Estimated by a model fitted to DFT

- Pnma GdGaO3(001) covered by I4mm BaSrTi2O6(100) [perovskite (110)]: estimated r²SCAN+rVV10 work of separation 3.1 J/m²